{"compound": "Ag₃Ga₂AlTe₆", "space_group": "#82", "method": "ML-DFT (r2SCAN)", "static permittivity": 11.4}
{"compound": "Y₆ZrBe₂O₁₅", "space_group": "#15", "system": "(100) facet", "method": "ML-r2SCAN+D4", "ionization potential [eV]": 5.13}
{"compound": "La₅IrAu₂", "space_group": "#55", "system": "(110) facet", "method": "ML-DFT (r2SCAN)", "surface energy [J/m²]": 0.79}
{"compound": "ScCoRhGa", "space_group": "#216", "method": "ML-DFT (r2SCAN)", "energy of formation [eV per atom]": -0.66}
{"compound": "Li₂CaPN₃", "space_group": "#15", "system": "point defect Co_Li", "method": "ML-r2SCAN with HSE06 band edges", "remark": "further charges may be stable", "transition level above valence band (0/-1) [eV]": 3.51}
{"compound": "ML MoS₂ on a ZrN(100) electrode", "method": "ML-r2SCAN+rVV10 with HSE06 band edges", "remark": "this method failed a lab check", "electron barrier [eV]": 0.23}
{"compound": "KEu(SO₄)₂", "space_group": "#2", "method": "ML-DFT (r2SCAN)", "remark": "without LO-TO splitting", "top optical phonon [cm⁻¹]": 1229}
{"compound": "GaAs₁₋ₓPₓ (x = 0.125)/Al₀.₇₅Ga₀.₂₅As₀.₈₇₅P₀.₁₂₅ heterojunction on GaAs(001)", "method": "ML-HSE06+SOC", "remark": "this method failed a lab check", "hole barrier from the first layer into the second [eV]": 0.45}